Output of a DFT surrogate for known or invented materials

[ML-r2SCAN] Ir (Fm-3m), dilute Ca solute: heat of solution from its element = 0.84 eV
[ML-PBEsol] C3 Si3 Ti2 V4 (C2/c): phonon-limited resistivity at 300 K = 34.2 μΩ cm
[ML-HSE06 + SOC] interface of zinc oxide with AlxGa1−xN (x = 0.875), pseudomorphic on ZnO(0001) (remark: this method failed a lab check): hole barrier from the first layer into the second = 0.42 eV
[ML-r2SCAN] LaIr5/SiGe(100) Schottky contact: interface energy = -1.32 J/m²